A fitted model's guesses for known or invented materials

We ran ML-r2SCAN on Cu2 Ge1 Mn1 Se2 Te2 (space group #9) and found that its maximum longitudinal piezoelectric voltage coefficient is 12 mV m/N.

When Mg4 S1 Te3 (space group #31) is calculated with ML-r2SCAN+rVV10 and r2SCAN, the maximum longitudinal piezoelectric voltage coefficient is 120 mV m/N.

We ran ML-r2SCAN on V2Pt3Se4O4 (space group Cm) and found that its maximum longitudinal piezoelectric voltage coefficient is 92 mV m/N.

We ran ML-r2SCAN+rVV10 and r2SCAN on Rb3 S8 Sb2 Sm1 (space group #4) and found that its maximum longitudinal piezoelectric voltage coefficient is 66 mV m/N.

We ran ML-r2SCAN+U and HSE06 on P2 Se7 V1 (space group #4) and found that its maximum longitudinal piezoelectric voltage coefficient is 43 mV m/N.

When Be5SeS4 (space group Pm) is calculated with ML-r2SCAN, the maximum longitudinal piezoelectric voltage coefficient is 28 mV m/N.

When Mg1 P2 Sr1 Zn1 (space group #107) is calculated with ML-r2SCAN, the maximum longitudinal piezoelectric voltage coefficient is 106 mV m/N.

We ran ML-r2SCAN+rVV10 and r2SCAN on C12H22RaO14 (space group #5) and found that its maximum longitudinal piezoelectric voltage coefficient is 147 mV m/N.

We ran ML-r2SCAN and HSE06 on Zn2MnCrN4 (space group I-42m) and found that its maximum longitudinal piezoelectric voltage coefficient is 20 mV m/N.

When Al1 H6 Ir1 O6 (space group #4) is calculated with ML-r2SCAN, the maximum longitudinal piezoelectric voltage coefficient is 62 mV m/N.

When Fe12 Gd9 O36 Sm1 Y2 (space group #186) is calculated with ML-r2SCAN, the maximum longitudinal piezoelectric voltage coefficient is 7 mV m/N.

When Mg2 Te3 Zn1 (space group #9) is calculated with ML-r2SCAN+rVV10 and r2SCAN, the maximum longitudinal piezoelectric voltage coefficient is 30 mV m/N.

When Cd3 Se4 Zn1 (space group #181) is calculated with ML-r2SCAN+rVV10 and r2SCAN, the maximum longitudinal piezoelectric voltage coefficient is 27 mV m/N.

We ran ML-r2SCAN+rVV10 and r2SCAN on Au2 Ba1 Ge1 S3 Se1 (space group #1) and found that its maximum longitudinal piezoelectric voltage coefficient is 81 mV m/N.

When Be1 Cu2 Sn1 Te4 (space group #82) is calculated with ML-r2SCAN+rVV10 and r2SCAN, the maximum longitudinal piezoelectric voltage coefficient is 9 mV m/N.

When Dy3HgCrS7 (space group P63) is calculated with ML-r2SCAN and HSE06, the maximum longitudinal piezoelectric voltage coefficient is 56 mV m/N.

We ran ML-r2SCAN on O4 Te1 Zn5 (space group #20) and found that its maximum longitudinal piezoelectric voltage coefficient is 36 mV m/N.

We ran ML-r2SCAN+rVV10 and r2SCAN on C12H22BaO14 (space group C2) and found that its maximum longitudinal piezoelectric voltage coefficient is 153 mV m/N.

When sodium nickel orthophosphate (space group #43) is calculated with ML-r2SCAN+U and HSE06, the maximum longitudinal piezoelectric voltage coefficient is 74 mV m/N.

We ran ML-r2SCAN+rVV10 and r2SCAN on Ge1 Li2 Te4 Zn1 (space group #121) and found that its maximum longitudinal piezoelectric voltage coefficient is 21 mV m/N.

When Ca1 Ge1 P6 Sr5 (space group #119) is calculated with ML-r2SCAN, the maximum longitudinal piezoelectric voltage coefficient is 32 mV m/N.

When F6 Mn4 O1 (space group #19) is calculated with ML-r2SCAN, the maximum longitudinal piezoelectric voltage coefficient is 23 mV m/N.

We ran ML-r2SCAN+rVV10 and r2SCAN on Ac1 Ba1 Br1 O2 (space group #107) and found that its maximum longitudinal piezoelectric voltage coefficient is 113 mV m/N.

When NaSbS2 (space group P1) is calculated with ML-r2SCAN+rVV10 and r2SCAN, the maximum longitudinal piezoelectric voltage coefficient is 177 mV m/N.

We ran ML-r2SCAN on Al6 O10 Zn1 (space group #8) and found that its maximum longitudinal piezoelectric voltage coefficient is 7 mV m/N.

We ran ML-r2SCAN on Ga7InAs8 (space group F-43m) and found that its maximum longitudinal piezoelectric voltage coefficient is 18 mV m/N.

When Ba2LaInS5 (space group Cmc21) is calculated with ML-r2SCAN+rVV10 and r2SCAN, the maximum longitudinal piezoelectric voltage coefficient is 57 mV m/N.

When Ba1 F4 O1 V1 (space group #43) is calculated with ML-r2SCAN+U and HSE06, the maximum longitudinal piezoelectric voltage coefficient is 102 mV m/N.

When In1 O6 Pt1 Sb1 (space group #102) is calculated with ML-r2SCAN, the maximum longitudinal piezoelectric voltage coefficient is 5 mV m/N.

When Mg1 Ni1 O6 Sc1 Ta1 (space group #146) is calculated with ML-r2SCAN+U and HSE06, the maximum longitudinal piezoelectric voltage coefficient is 26 mV m/N.

When As6 Bi1 Nb3 O24 (space group #146) is calculated with ML-r2SCAN, the maximum longitudinal piezoelectric voltage coefficient is 42 mV m/N.